Values estimated by a neural network:

formula	space group	theory	ħω_p [eV]
MnCu4Se4	R-3m	ML-DFT (r2SCAN)	2.52
Pd2Pt5Bi	I4/mmm	ML-r2SCAN+rVV10	3.48